Estimated by a model fitted to DFT

formula  space group  system  method  remark  result
bixbyite Sc2O3  -  complex of carbon replacing an oxygen atom and magnesium at a scandium site  ML-predicted HSE06  shallow levels aren't counted  energy of the 0/-1 transition above the valence band top 3.52 eV
wurtzite ZnO  -  interstitial vanadium adjacent to a substitutional Ta impurity at the Zn site  ML-HSE06  -  binding energy (positive if they attract) (Ta_Zn(+2) + vanadium_i(+2) → Ta_Zn–vanadium_i(+4)) -1.37 eV
monoclinic ZrO2  -  nearest-neighbor pair of Ge in place of one Zr atom and B in place of one Zr atom  surrogate HSE06  -  charge-neutral pair binding energy 0.59 eV
α-quartz SiO2  -  nearest-neighbor pair of a sodium atom occupying a silicon site and substitutional beryllium on the silicon sublattice  estimated HSE06  shallow levels aren't counted  -3/-4 level, VBM-referenced 4.84 eV
silicon  -  Ag on Si's site next to interstitial Ni  ML-HSE06  -  binding energy (positive if they attract) (Ag_Si(+1) + Ni_i(0) → Ag_Si–Ni_i(+1)) 0.84 eV
In2O3  -  Ge(i) in charge state +2, bixbyite  ML-r2SCAN  -  migration enthalpy 1.18 eV
tetragonal SrTiO3  -  Fe_Ti-F_i pair  ML-predicted HSE06  shallow levels aren't counted  location of ε(-1/-2) above the valence band edge 1.01 eV
Hf0.5Zr0.5O2 in hafnia's polar orthorhombic form, with Hf and Zr in alternate (001) planes  -  Cu-on-Zr substitution and B substituting for Hf on neighbouring sites  surrogate HSE06  -  stabilization energy of the pair in B_Hf(-1) + Cu_Zr(-2) → B_Hf–Cu_Zr(-3) 0.36 eV
zinc-blende InP  F-43m  substitutional sulfur on the phosphorus sublattice next to a chlorine atom at an interstitial site  surrogate HSE06  shallow levels aren't counted  (+2/0) level measured from the valence band maximum 0.46 eV
zinc-blende GaP  -  N substituting for P immediately neighbouring the Cu_Ga substitutional defect  estimated HSE06  -  complex binding energy with E_F at mid-gap 0.26 eV
BN  F-43m  La migration by the interstitial mechanism, zinc-blende, charge +3  ML-HSE06  -  migration enthalpy 3.09 eV
α-SnO  P4/nmm  Na on the Sn site beside an In atom occupying a Sn site  ML-HSE06  -  charge-conserving binding energy for In_Sn(-1) + Na_Sn(-1) → In_Sn–Na_Sn(-2) -0.25 eV
alpha-Al2O3  -  Sr on the Al sublattice with the Mg-on-Al substitution as its nearest neighbour  ML-predicted HSE06  shallow levels aren't counted  +2/+1 thermodynamic level (from VBM) 0.16 eV
zinc-blende BAs  -  interstitial Cr next to interstitial O  ML-HSE06  -  Fermi-level-dependent binding energy at the valence band's top 0.53 eV
fcc Pt  -  vacancy-mediated Co_Pt (V_Pt partner)  ML-r2SCAN  -  hopping barrier for long-range diffusion 1.28 eV
polar orthorhombic HfO2  -  vacancy on the O site beside B replacing a Hf atom  ML-predicted HSE06  shallow levels aren't counted  transition level below conduction band (-1/-2) 0.89 eV
crystalline InGaZnO4, with Ga and Zn ordered in rows  -  B_In-V_Ga complex  surrogate HSE06  shallow levels aren't counted  transition level below conduction band (0/-2) 1.33 eV
2H-MoS2  P63/mmc  first-neighbour pair formed by the Al-on-Mo substitution and one Ta atom in place of a host Mo atom  surrogate HSE06  shallow levels aren't counted  E_C − ε(-2/-3) 0.5 eV
zinc-blende SiGe  -  extra, interstitial Fe atom beside Sn replacing a Ge atom, an ordered alloy  estimated HSE06  -  binding energy (positive if they attract) (Sn_Ge(0) + Fe_i(0) → Sn_Ge–Fe_i(0)) 0.07 eV
fluorite CaF2  -  Se-on-F substitution as a nearest neighbour of an interstitial Cu atom  ML-predicted HSE06  -  binding energy (attraction positive) for Se_F(-1) + Cu_i(-1) → Se_F–Cu_i(-2) 0.32 eV
wurtzite GaN  -  substitutional C on the N sublattice paired with a N interstitial  ML-predicted HSE06  shallow levels aren't counted  +2/0 ionization level above the VBM 1.38 eV
beta-Ga2O3  C2/m  complex of one Ga atom in an interstitial position and a single Ga interstitial at nearest-neighbour separation  estimated HSE06  -  binding energy (positive if they attract) (Ga_i(+1) + Ga_i(+1) + 2 e⁻ → Ga_i–Ga_i(0)) 0.69 eV
rutile TiO2  -  molybdenum replacing a titanium atom beside hafnium substituting for titanium  ML-predicted HSE06  -  binding energy (positive if they attract) (Fermi level at the host's own trapped hole's level) 0.01 eV
bcc Ta  -  F interstitial  ML-r2SCAN  -  long-range migration barrier 0.81 eV